Surrogate-model predictions for possibly hypothetical materials

crystal & symmetry & case & method & formation energy of a pair of neighbouring anti-site defects [eV] \\
\hline
tin telluride (Sn₅Te₆) & R-3m, no. 166 & tellurium–tin anti-site defect pair, charge: 0 & ML-r²SCAN & 1.09 \\